compound & symmetry & functional & phonon band center [1/cm] \\
\hline
WIr$_{12}$V$_{2}$Ta & C2/m, No. 12 & ML-DFT-r2SCAN & 154 \\
Fe$_{2}$SrF$_{6}$ & P4$_{2}$/mnm, No. 136 & ML-r2SCAN+U & 234 \\
NbTe$_{2}$Br$_{2}$ & C2/m, No. 12 & ML-r2SCAN+rVV10 & 133 \\
Ag3Ca2WO6 & C2/m & ML-r2SCAN+U & 295 \\
HfS$_{2}$O$_{8}$ & P2$_{1}$3, No. 198 & ML-DFT-r2SCAN & 520 \\
Ba2SnS4 & Ama2 & ML-r2SCAN+rVV10 & 166 \\
AcCr3(BO3)4 & R32 & ML-r2SCAN+U & 546 \\
CdZnSeS & Pmn21 & ML-DFT-r2SCAN & 164 \\